ML-r2SCAN predicts that the (211) surface of SrAg2O4 [I41/a] has a surface energy γ of 1.3 J/m².